Surrogate-model predictions

Calculations on R-3m RbHoS2(10-14) covered by Fm-3m Rh(100) with surrogate r²SCAN+rVV10 (remark: this method failed a lab check: work of separation) yield a work of separation of 1.71 J/m^2. With surrogate r²SCAN+rVV10, we obtain for the Mo5Si3(101) (W5Si3 structure)/Ce(111) interface (remark: this method has passed no lab check, and failed one on pairs that react) a work of separation of 3.41 J/m^2. Calculations on Fd-3m LaPt2(111) covered by P63/mmc C(0001) with surrogate r²SCAN+rVV10 yield a work of separation of 0.79 J/m^2. With surrogate r²SCAN+rVV10, we obtain for Fm-3m Ir(100) covered by R-3m Ti5Al2C3(0001) a work of separation of 6.65 J/m^2. With surrogate r²SCAN+rVV10, we obtain for C2/c Cu6Sn5(001) covered by Fd-3m YIr2(110) a work of separation of 3.4 J/m^2. With surrogate r²SCAN+rVV10, we obtain for P-4m2 InGaSb2(100) [zincblende (110)] covered by Fm-3m Cu(100) (remark: this method failed a lab check: work of separation) a work of separation of 1.73 J/m^2. With surrogate r²SCAN+rVV10, we obtain for F-43m HfPdSn(100) covered by Pm-3m YbIn(110) (remark: this method failed a lab check: work of separation) a work of separation of 2.16 J/m^2. With surrogate r²SCAN+rVV10, we obtain for P-6m2 WN(0001) covered by P21/c MoO2(10-1) a work of separation of 4.2 J/m^2. With surrogate r²SCAN+rVV10, we obtain for Fm-3m Pt(100) covered by P63/mmc Ti2GaN(10-11) a work of separation of 4.61 J/m^2. With surrogate r²SCAN+rVV10, we obtain for the InTaO4(010) (wolframite structure)/La(111) interface (remark: this method failed a lab check: a work of adhesion's change between two substrates) a work of separation of 2.77 J/m^2. With surrogate r²SCAN+rVV10, we obtain for the Ni2B(101) (CuAl2 structure)/Ca(001) interface (remark: this method has passed no lab check, and failed one on pairs that react) a work of separation of 2.81 J/m^2. With surrogate r²SCAN+rVV10, we obtain for Cmme Pb2OClF(010) covered by Fm-3m TaN(100) (remark: this method failed a lab check: work of separation) a work of separation of 0.65 J/m^2. With surrogate r²SCAN+rVV10, we obtain for Pm-3m NdZn(100) on Pm-3m CsPbCl3(100) (remark: this method failed a lab check: work of separation) a work of separation of 1.61 J/m^2. Calculations on R-3m PtCoO2(0001) on Cmcm Ta3N5(001) with surrogate r²SCAN+rVV10 (remark: this method failed a lab check: work of separation) yield a work of separation of 3.52 J/m^2. Calculations on the MgWO4(−111) (wolframite structure)/Sr(001) interface with surrogate r²SCAN+rVV10 (remark: this method failed a lab check: a work of adhesion's change between two substrates) yield a work of separation of 1.45 J/m^2. With surrogate r²SCAN+rVV10, we obtain for I4/mmm ZrH2(101) on Pm-3m TiTc(100) a work of separation of 4 J/m^2. With surrogate r²SCAN+rVV10, we obtain for Fd-3m LaNi2(100) on R-3m BaGeF6(01-12) (remark: this method failed a lab check: work of separation) a work of separation of 0.98 J/m^2. With surrogate r²SCAN+rVV10, we obtain for P6/mmm BaAg5(0001) covered by Fm-3m LaH2(110) a work of separation of 1.18 J/m^2. With surrogate r²SCAN+rVV10, we obtain for Fd-3m LaRu2(111) on Pnma GdAlO3(110) (remark: this method failed a lab check: work of separation) a work of separation of 2.15 J/m^2. Calculations on Cmcm ScGe(111) covered by Fm-3m NdSe(100) with surrogate r²SCAN+rVV10 yield a work of separation of 1.32 J/m^2. With surrogate r²SCAN+rVV10, we obtain for Fm-3m NdTe(100) covered by P4/mbm Ta3B2(100) a work of separation of 2.35 J/m^2. With surrogate r²SCAN+rVV10, we obtain for I-42d CuBSe2(101) on Pnma Sr2Sn(100) a work of separation of 1.52 J/m^2. With surrogate r²SCAN+rVV10, we obtain for P-3m1 CaZn2P2(10-11) covered by P4/nmm TmOI(001) a work of separation of 0.37 J/m^2. With surrogate r²SCAN+rVV10, we obtain for Fd-3m LuRh2(100) on P-3m1 ZrS2(0001) (remark: this method failed a lab check: work of separation) a work of separation of 1.71 J/m^2.